Values estimated by a neural network for materials that may not exist:

[ML-r2SCANh] CaGa2O4 (space group P63): electronic part of the relative permittivity (ε_el) = 3.04
[ML-r2SCANh] HfZrCo2Sb2 (space group P-4m2): electronic part of the relative permittivity (ε_el) = 15.7